Estimates, from a fitted model

# ML-estimated energy gap [eV]; ML-estimated Debye temperature [kelvins]
Cr0.9Mo0.1O3: 1.51 250
KSe2Sn: 1.32 190
GeBiTe3: 0.15 160
Pr2ZnSe4: 1.84 230
Sr0.97Eu0.03Al12O19: 7.49 850
LiLaGeSe4: 2.19 210
ZrCuSe2 (P-3m1, #164): 0.85 230
K2NaVO4: 3.85 340